Crystal & Method & Electron barrier [eV] \\
\hline
WO$_{3}$(010) with a TiN(001) overlayer & ML-r2SCAN+rVV10 with HSE06 band edges & -0.10 \\
La-terminated La$_{2}$SiO$_{5}$(010) with a NiAl(110) overlayer & ML-r2SCAN+rVV10 with HSE06 band edges & 2.22 \\
SrSnO$_{3}$(001) with a Fe(110) overlayer & ML-r2SCAN+rVV10 with HSE06 band edges & -0.03 \\
PbO(001) with a Cu$_{3}$Au(111) overlayer & ML-r2SCAN+rVV10 with HSE06 band edges & 0.78 \\